Approximate values: calculated results with some random noise added.

Checked the approximate DFT-r2SCAN maximum saddle-point energy of jumps in which the solute moves for V_C-mediated Sb_C diffusion in C (Fd-3m, diamond-cubic, charge state -1) (remark: r2SCAN's barrier changed by -0.91 eV from the smaller supercell to the larger, so it may not be converged in the cell's size) and got about 10.54 eV.
When V_Rh-mediated Zr_Rh diffusion in Rh is treated with approximate DFT-r2SCAN, the maximum saddle-point energy of jumps in which the solute moves is 0.80 eV.
This section concerns Se migration by the vacancy mechanism in SiC (F-43m, 3C, on Si's site, paired with a vacancy of Si, charge 0, unpaired electrons: 2) (remark: In r2SCAN the search met a form with two or more host atoms on other elements' sites, 1.6 eV under the path's top), whose maximum saddle-point energy of jumps in which the solute moves in approximate DFT-HSE06 is about 1.02 eV.
Evaluating the maximum saddle-point energy of jumps in which the solute moves for F migration by the vacancy mechanism in La2O3 (P-3m1, hexagonal, on O's site, paired with a vacancy of O, charge +3) (remark: The guest and the vacancy have formal charges of one sign, so they may repel, and be kept together only by the definition) with approximate DFT-HSE06 gives 0.22 eV.
For V_La-mediated Ca_La diffusion in La₂O₃ (P-3m1, hexagonal, charge state -4) (remark: The guest and the vacancy have formal charges of one sign, so they may repel, and be kept together only by the definition), we find the approximate DFT-HSE06 maximum saddle-point energy of jumps in which the solute moves to be about 1.4 eV.
This section concerns V_Y-mediated Hf_Y diffusion in YOF (R-3m, rhombohedral, charge state -2), whose maximum saddle-point energy of jumps in which the solute moves in approximate DFT-HSE06 is about 3.00 eV.
If you need the maximum saddle-point energy of jumps in which the solute moves for V_N-mediated C_N diffusion in AlN (charge state +2), approximate DFT-HSE06 gives about 1.38 eV.
Next is V_W-mediated Zn_W diffusion in W, where approximate DFT-r2SCAN puts the maximum saddle-point energy of jumps in which the solute moves at 0.34 eV.
